Compound & Space group & System & Theory & Result \\
\hline
BiNiPO & P4/nmm, No. 129 & (102) face & an ML model of the study of adsorption in HSE06+D4 (starting from r²SCAN's structures) & adsorption energy of sulfur from HSE06 with the D4 dispersion correction -0.75 eV \\
YCo$_{7}$Mg$_{12}$ & C2, No. 5 & (22$\bar{1}$) face & ML-r2SCAN & E$_{ad}$ of H using r²SCAN -0.79 eV \\
AlCu$_{2}$O$_{4}$ & Cmmm, No. 65 & (021) face & an ML model of the study of adsorption in HSE06+D4 (starting from r²SCAN's structures) & adsorption energy E$_{ads}$ of OH calculated using HSE06 with the D4 dispersion correction 1.21 eV \\
Y$_{4}$Fe$_{2}$Cu$_{2}$Te$_{3}$S$_{5}$ & P3m1, No. 156 & (20$\bar{2}$1) face & an ML model of the study of adsorption in HSE06 (starting from r²SCAN's structures) & fluorine adsorption energy calculated with the HSE06 hybrid functional -1.35 eV \\
BaSrSi$_{2}$O$_{6}$ & Fm$\bar{3}$m, No. 225 & (311) face & ML-RPBE & energy of sulfur adsorption with the revised Perdew–Burke–Ernzerhof (RPBE) functional 0.71 eV \\
CoAgZn2 & P4/mmm & (102) surface & ML-RPBE & energy of oxygen adsorption with the revised Perdew–Burke–Ernzerhof (RPBE) functional 0.33 eV \\
Sc$_{2}$PtGe & Amm2, No. 38 & (111) face & an ML model of the study of adsorption in HSE06 (starting from r²SCAN+rVV10's structures) & sulfur adsorption energy calculated with the HSE06 hybrid functional -2.42 eV \\
Cr$_{2}$V$_{4}$Se$_{9}$ & C2/c, No. 15 & (110) face & ML-RPBE & energy of adsorption of CO (GGA-RPBE) -0.74 eV \\
NbO$_{2}$ & P4$_{2}$/mnm, No. 136 & (100) face & ML-RPBE & energy of hydrogen adsorption with the revised Perdew–Burke–Ernzerhof (RPBE) functional 0.18 eV \\
CoNb3Ga6 & P6322 & (0001) surface & ML-RPBE & energy of adsorption of OOH (GGA-RPBE) 2.74 eV \\
Pt$_{2}$Mg & Pnma, No. 62 & (102) face & ML-RPBE & energy of adsorption of OOH (GGA-RPBE) 2.98 eV \\
Sc3SbS4 & P-43m & (110) surface & ML-RPBE & energy of hydrogen adsorption with the revised Perdew–Burke–Ernzerhof (RPBE) functional 0.08 eV \\
Y$_{7}$Pb$_{3}$O$_{2}$ & Cmmm, No. 65 & (010) face & ML-RPBE & energy of carbon adsorption with the revised Perdew–Burke–Ernzerhof (RPBE) functional 2.76 eV \\
V2GaC & P63/mmc & (0001) surface & an ML model of the study of adsorption in HSE06+D4 (starting from r²SCAN's structures) & adsorption energy of chlorine from HSE06 with the D4 dispersion correction -2.87 eV \\
Zn$_{2}$Sn$_{2}$As$_{3}$P & C2, No. 5 & (510) face & ML-RPBE & energy of nitrogen adsorption with the revised Perdew–Burke–Ernzerhof (RPBE) functional 1.16 eV \\
HfMoB2 & Amm2 & (001) surface & ML-RPBE & energy of sulfur adsorption with the revised Perdew–Burke–Ernzerhof (RPBE) functional -3.27 eV \\
NaSr$_{2}$Co$_{3}$PdGa$_{3}$ & P$\bar{4}$m2, No. 115 & (112) face & an ML model of the study of adsorption in HSE06+D4 (starting from r²SCAN's structures) & adsorption energy E$_{ads}$ of CO calculated using HSE06 with the D4 dispersion correction -2.14 eV \\
Li3Pt3P2 & Cmcm & (010) surface & an ML model of the study of adsorption in HSE06 (starting from r²SCAN's structures) & nitrogen adsorption energy calculated with the HSE06 hybrid functional 0.66 eV \\
Hf$_{4}$NiLa & P4/mcc, No. 124 & (211) face & an ML model of the study of adsorption in HSE06+D4 (starting from r²SCAN's structures) & adsorption energy of hydrogen from HSE06 with the D4 dispersion correction -1.27 eV \\
TaNi$_{4}$Ga & R3m, No. 160 & (10$\bar{1}$1) face & ML-RPBE & energy of adsorption of OH (GGA-RPBE) -0.78 eV \\
Mg$_{5}$V$_{2}$O$_{10}$ & P2$_{1}$/c, No. 14 & (001) face & ML-r2SCAN & E$_{ad}$ of H using r²SCAN -0.77 eV \\
Lu$_{2}$ReC$_{2}$ & Pnma, No. 62 & (011) face & an ML model of the study of adsorption in HSE06+D4 (starting from r²SCAN's structures) & adsorption energy of hydrogen from HSE06 with the D4 dispersion correction -1.15 eV \\
PtAu$_{2}$ & Pa$\bar{3}$, No. 205 & (210) face & ML-RPBE & energy of carbon adsorption with the revised Perdew–Burke–Ernzerhof (RPBE) functional 2.87 eV \\
In$_{2}$Ti$_{4}$N$_{5}$ & P$\bar{3}$m1, No. 164 & (10$\bar{1}$1) face & ML-r2SCAN & E$_{ad}$ of O using r²SCAN -1.15 eV \\
CoZrGe & P21/m & (100) surface & ML-RPBE & energy of oxygen adsorption with the revised Perdew–Burke–Ernzerhof (RPBE) functional -1.73 eV \\
Y$_{3}$As$_{2}$Se & P$\bar{3}$m1, No. 164 & (10$\bar{1}$2) face & ML-BEEF-vdW, on RPBE's structures & energy of adsorption E$_{ad}$ of hydrogen at the BEEF-vdW level 0.36 eV \\
LuPt & Pm$\bar{3}$m, No. 221 & (110) face & ML-RPBE & energy of adsorption of OH (GGA-RPBE) -1.45 eV \\
Sc$_{4}$Ti$_{3}$O$_{4}$ & P$\bar{3}$m1, No. 164 & (11$\bar{2}$0) face & ML-r2SCAN & E$_{ad}$ of H using r²SCAN -1.23 eV \\
CsSO$_{3}$Cl & P2$_{1}$/c, No. 14 & (001) face & ML-RPBE & energy of hydrogen adsorption with the revised Perdew–Burke–Ernzerhof (RPBE) functional 1.25 eV \\
Ge$_{8}$Se$_{7}$S & Cmce, No. 64 & (100) face & ML-r2SCAN & r2SCAN-calculated adsorption energy E$_{ads}$ for OH 0.71 eV \\
PdTl$_{2}$As & R3m, No. 160 & (0001) face & ML-r2SCAN & E$_{ad}$ of F using r²SCAN -0.33 eV \\
GaTaO$_{2}$ & P4/mmm, No. 123 & (110) face & ML-RPBE & energy of oxygen adsorption with the revised Perdew–Burke–Ernzerhof (RPBE) functional -0.84 eV \\